Rough figures, taken from calculations and perturbed at random

Q: What does approximate HSE06 give for the N interstitial directly beside H at an interstitial site in diamond cubic Si?
A: The fixed-charge binding energy (q = 0) is 2.78 eV.

Task: estimate the approximate HSE06 result for substitutional titanium on the hafnium sublattice beside carbon on the oxygen site in HfO2 in Pca21.
Answer: reaction energy gain for C_O(-2) + Ti_Hf(-1) → C_O–Ti_Hf(-3) 0 eV

Q: What does approximate HSE06 hybrid DFT give for a carbon-site vacancy adjacent to a vanadium atom occupying a silicon lattice site in 4H-silicon carbide in P6₃mc?
A: The binding energy (positive if they attract) (vanadium_Si(0) + v_C(0) → vanadium_Si–v_C(0)) is 2.32 eV.